ML-r2SCAN+rVV10 with HSE06 band edges predicts that the I$_\text{Te}$ defect in Ba2 Sr1 Te3 in P$\bar{3}$m1 (in the growth environment that most promotes this defect) (remark: further charges may be stable) has a formation energy with the Fermi level at midgap of -0.98 eV.

ML-r2SCAN with HSE06 band edges predicts that the Mn$_\text{Zn}$ defect in Ca1 O4 Zn3 in Cm (in the growth environment that most promotes this defect) (remark: further charges may be stable) has a formation energy with the Fermi level at midgap of -0.44 eV.

ML-r2SCAN with HSE06 band edges predicts that the Al$_\text{Zn}$ defect in O3 Ti1 Zn1 in R3c (in the growth environment that most promotes this defect) (remark: further charges may be stable) has a formation energy with the Fermi level at midgap of -0.66 eV.

ML-r2SCAN+rVV10 with HSE06 band edges gives the Rb$_\text{La}$ defect in Al1 Cu2 La1 Se4 in P3$_{1}$21 (in the growth environment that most promotes this defect) (remark: further charges may be stable) a formation energy with the Fermi level at midgap of 0.34 eV.

ML-r2SCAN with HSE06 band edges gives the Cl$_\text{Te}$ defect in Mg3 Se1 Te2 in Immm (in the growth environment that most promotes this defect) (remark: further charges may be stable) a formation energy with the Fermi level at midgap of -0.30 eV.

ML-r2SCAN with HSE06 band edges gives Ga on Zn's site in ZnGa2SiAs4 in I-42m (in the growth that favours it most) (remark: further charges may be stable) a formation energy with the Fermi level at midgap of 0.35 eV.

ML-r2SCAN with HSE06 band edges predicts that the Ta$_\text{Mo}$ defect in Mo1 O12 Y6 in R$\bar{3}$ (in the growth environment that most promotes this defect) (remark: further charges may be stable) has a formation energy with the Fermi level at midgap of 0.28 eV.

ML-r2SCAN+rVV10 with HSE06 band edges predicts that the F$_\text{S}$ defect in Ge1 S3 Sc1 in R$\bar{3}$ (in the growth environment that most promotes this defect) (remark: further charges may be stable) has a formation energy with the Fermi level at midgap of 1.16 eV.

ML-r2SCAN with HSE06 band edges gives the H$_\text{i}$ defect in Mg2 S2 Se1 Zn1 in Cmc2$_{1}$ (in the growth environment that most promotes this defect) (remark: further charges may be stable) a formation energy with the Fermi level at midgap of 1.89 eV.

ML-r2SCAN+rVV10 with HSE06 band edges gives Sn on S's site in SnS2 in P21/c (in the growth that favours it most) (remark: further charges may be stable) a formation energy with the Fermi level at midgap of 1.39 eV.

ML-r2SCAN with HSE06 band edges predicts that the Va$_\text{Ga}$ defect in Ga2 S2 Te1 in Cc (in the growth environment that most promotes this defect) (remark: further charges may be stable) has a formation energy with the Fermi level at midgap of 1.91 eV.

ML-r2SCAN+rVV10 with HSE06 band edges predicts that N on S's site in In3SbS3 in R3m (in the growth that favours it most) (remark: further charges may be stable) has a formation energy with the Fermi level at midgap of 2.32 eV.